Surrogate-model predictions

With surrogate HSE06, we obtain for Re at a site normally held by Si paired with N at a site normally held by O at nearest-neighbour distance in alpha-quartz SiO2 (space group P3221) (remark: shallow levels aren't counted) a thermodynamic -1/-2 level above the valence band of 7.52 eV.
Calculations on Li on Al's site next to Si on Al's site in rhombohedral LaAlO3 with surrogate HSE06 (remark: shallow levels aren't counted) yield a transition level above valence band (0/-1) of 0.81 eV.